Estimated by a model fitted to DFT

[ML-r2SCAN+rVV10] Pm-3m TbMg(110) on Fm-3m YH2(111): work of separation = 1.4 J/m^2
[ML-r2SCAN+rVV10] I4/mcm Fe2B(001)/P-3m1 Pd3P2S8(0001) stack (remark: this method failed a lab check: work of separation): work of separation = 1.1 J/m^2
[ML-r2SCAN+rVV10] Ni(111)/WB(110) stack (remark: this method has passed no lab check, and failed one on pairs that react): work of separation = 4.3 J/m^2
[ML-r2SCAN+rVV10] Pm-3m KMgH3(110)/P-4m2 InGaAs2(001) [zincblende (100)] stack: work of separation = 0.9 J/m^2
[ML-r2SCAN+rVV10] Sr(111)/polar orthorhombic hafnia-structured ZrO2(100) stack (remark: this method failed a lab check: a work of adhesion's change between two substrates): work of separation = 1.5 J/m^2
[ML-r2SCAN+rVV10] Fm-3m KBr(100)/P42/mnm MnF2(100) stack: work of separation = 0.3 J/m^2
[ML-r2SCAN+rVV10] Fe(110)/W5Si3(101) stack (remark: this method has passed no lab check, and failed one on pairs that react): work of separation = 4.6 J/m^2
[ML-r2SCAN+rVV10] I4/mmm Bi2O2Se(103)/Fm-3m PbS(110) stack: work of separation = 0.6 J/m^2
[ML-r2SCAN+rVV10] P21/m Nb2Se3(10-1)/R-3m PdCoO2(01-12) stack: work of separation = 0.7 J/m^2
[ML-r2SCAN+rVV10] R-3m RbDyO2(10-11)/R-3m YOF(0001) stack: work of separation = 0.3 J/m^2
[ML-r2SCAN+rVV10] P4mm PbTiO3(100)/R-3m NaInSe2(10-14) stack: work of separation = 1.1 J/m^2
[ML-r2SCAN+rVV10] Al(111)/PbO(001) stack (remark: this method failed a lab check: a work of adhesion's change between two substrates): work of separation = 0.4 J/m^2
[ML-r2SCAN+rVV10] Fddd TiSi2(111)/Pm-3m LuMg(110) stack: work of separation = 2.7 J/m^2
[ML-r2SCAN+rVV10] P21212 Pd7Se4(110)/Pnma BaCO3(001) stack (remark: this method failed a lab check: work of separation): work of separation = 0.7 J/m^2
[ML-r2SCAN+rVV10] Pm-3m TbMg(111)/Fm-3m Al(111) stack: work of separation = 2.1 J/m^2
[ML-r2SCAN+rVV10] Cd(0001)/rutile-structured SiO2(110) stack (remark: this method failed a lab check: a work of adhesion's change between two substrates): work of separation = 0.5 J/m^2
[ML-r2SCAN+rVV10] C2 BaTi2O5(10-1)/Pm-3m KMgH3(110) stack: work of separation = 1.2 J/m^2
[ML-r2SCAN+rVV10] P-6m2 ZrTe(10-11) on R-3m RbTmO2(10-14) (remark: this method failed a lab check: work of separation): work of separation = 1.4 J/m^2
[ML-r2SCAN+rVV10] Pm-3m PdCu3(110)/Cmc21 Si2N2O(110) stack (remark: this method failed a lab check: work of separation): work of separation = 1.9 J/m^2
[ML-r2SCAN+rVV10] P-6m2 NbN(10-11)/Im-3 IrAs3(100) stack (remark: this method failed a lab check: work of separation): work of separation = 2.7 J/m^2
[ML-r2SCAN+rVV10] P4/mmm FePd(001)/Cmce KO(110) stack (remark: this method failed a lab check: work of separation): work of separation = 1.2 J/m^2
[ML-r2SCAN+rVV10] R-3m Ti8C5(01-12) on I-42d AgInS2(101) (remark: this method failed a lab check: work of separation): work of separation = 2.5 J/m^2
[ML-r2SCAN+rVV10] C2/c BiO2(111)/P63mc GaN(10-10) stack: work of separation = 2 J/m^2
[ML-r2SCAN+rVV10] Ag(111)/corundum-structured Ga2O3(11−20) stack (remark: this method failed a lab check: a work of adhesion's change between two substrates): work of separation = 0.9 J/m^2